According to ML-DFT (r2SCAN), Y$_{3}$Fe$_{2}$Sn$_{4}$ [C2/m, No. 12] has a plasma frequency of 1.82 eV.
According to ML-r²SCAN+rVV10, La$_{2}$Zr$_{2}$O$_{7}$(110) covered by Ni$_{2}$B(110) (remark: this method failed a lab check) has a work per unit area to separate the interface into two free surfaces of 1.35 J/m².
According to ML-r²SCAN+rVV10 with HSE06 band edges, Fm-3m GdSb(100) on Imma SiB3(110) (remark: this method failed a lab check; 4f levels left out) has a barrier height Φ$_{Bn}$ of 0.91 eV.
At the ML-DFT (r2SCAN) level, NbMo$_{2}$Al [P1, No. 1] shows a bulk elastic modulus of 206 GPa.
According to ML-DFT (r2SCAN), SrRh$_{2}$InSn [P4/nmm, No. 129] has a plasma frequency of 3.86 eV.
According to ML-r²SCAN+U, Li$_{3}$TlFe$_{2}$O$_{6}$ [C2/m, No. 12] has a predicted energy gap of 2.10 eV.
At the ML-DFT (r2SCAN) level, the (010) K$_{4}$Rb$_{6}$W$_{10}$O$_{35}$ surface [Cmce, No. 64] shows a surface energy of 0.23 J/m².
At the ML-DFT (r2SCAN) level, Ag31Cu15Hg2(PO4)16 [P1] shows an effective mass of holes of 11.5 m0.
At the ML-r²SCAN+U level, Lu$_{4}$SiMo$_{3}$O$_{14}$ [R3, No. 146] shows a bulk elastic modulus of 194 GPa.
According to ML-r²SCAN+rVV10, the (10$\bar{2}$) BaYAlTe$_{4}$ surface [P2$_{1}$/m, No. 11] has an E$_{vac}$ − E$_{VBM}$ of 4.57 eV.
At the ML-DFT (r2SCAN) level, a (0001)-oriented PdGaZnCs2 surface [R3, no. 146] shows a r²SCAN ΔE$_{ads}$(H) of -0.16 eV.
According to ML-DFT (r2SCAN), Zr and Sn on each other's sites in Rb2SnZr3O9 [P63/m] (charge: 0) has a defect formation energy E$_{form}$ of a closely spaced antisite pair of 0.06 eV.
According to ML-DFT (r2SCAN), Sm on SiGe(110) has an interface energy of -2.27 J/m².
According to ML-r²SCAN+rVV10, Na$_{3}$Ce$_{3}$NbBr$_{6}$Cl$_{12}$ [C2/m, No. 12] has an effective mass of electrons of 18.6 m0.
At the ML-r²SCAN+rVV10 level, LaOF(001) covered by Al$_{5}$C$_{3}$N(0001) (remark: this method failed a lab check) shows a work per unit area to separate the interface into two free surfaces of 1.02 J/m².
At the ML-r²SCAN+rVV10 level, bilayer NbReTe$_{4}$ (remark: this method failed a lab check) shows an energy per unit area required to separate the layers of 0.347 J/m².
At the ML-DFT (r2SCAN) level, KBa$_{3}$Nb$_{2}$RuO$_{17}$ [P$\bar{4}$, No. 81] shows a predicted energy gap of 1.16 eV.
According to ML-r²SCAN+rVV10, the CuZn(110)/GaN(11$\bar{2}$0) interface (remark: this method failed a lab check) has a reversible work per unit area to separate the interface into two free surfaces of 1.62 J/m².
At the ML-DFT (r2SCAN) level, ScPt$_{4}$Al$_{3}$ [R$\bar{3}$m, No. 166] shows a bulk elastic modulus of 176 GPa.
According to ML-DFT (r2SCAN), Mn2GeSe4 [I-4] has a Tr(κ$_{L}$)/3 of the isotopically pure material at room temperature (BTE, r2SCAN functional) of 4.1 W/mK.
According to ML-DFT (r2SCAN), the (10$\bar{1}$0) ZrPt$_{4}$Ga$_{6}$ surface [P$\bar{6}$m2, No. 187] has a work function Φ of 4.41 eV.
According to ML-DFT (r2SCAN), the (010) Ba$_{3}$SrNi$_{20}$Ge$_{8}$ surface [P1, No. 1] has a surface energy of 1.07 J/m².
At the ML-DFT (r2SCAN) level, Co$_{7}$Ni$_{6}$Cu$_{6}$Bi$_{3}$ [Fm$\bar{3}$m, No. 225] shows a bulk elastic modulus of 136 GPa.
At the ML-r²SCAN+rVV10 level, amorphous Al$_{13.9}$Hf$_{13.2}$Ti$_{8.6}$O$_{64.3}$ (remark: a learned potential made the glass) shows a tensile modulus of 146 GPa.
At the ML-DFT (r2SCAN) level, La8Co4SbIr6 [C2/m] shows a predicted energy gap of 0.00 eV.
According to ML-r²SCAN with HSE06 band edges, ruthenium replacing zinc in CdZn$_{2}$S$_{3}$ [Cc, No. 9] (remark: further charges may be stable) has an acceptor ionization energy (-/0) of 2.51 eV.
At the ML-r²SCAN+rVV10 level, CdO(100) covered by Ir(110), coincidence cell 2 (remark: this method failed a lab check) shows a work per unit area to separate the interface into two free surfaces of 2.01 J/m².
At the ML-DFT (r2SCAN) level, the (103) CaRh$_{2}$P$_{2}$ surface [I4/mmm, No. 139] shows a work function Φ of 3.84 eV.
At the ML-DFT (r2SCAN) level, Fr$_{2}$Rb$_{3}$IO$_{6}$ [C2/m, No. 12] shows a formation energy of -1.26 eV/atom.
At the ML-DFT (r2SCAN) level, CaCo2Ga9 [P6/mmm] shows a bulk elastic modulus of 90 GPa.
According to ML-DFT (r2SCAN), a pair of Ca_Ir and Ir_Ca antisite defects in calcium iridate [Cmcm, No. 63] (charge: 0) has a defect formation energy E$_{form}$ of a closely spaced antisite pair of 4.22 eV.
According to ML-DFT (r2SCAN), MgSO4 [P-1] (at 300 K) has a κ$_{L}$ (isotopically pure) of 4.2 W/mK.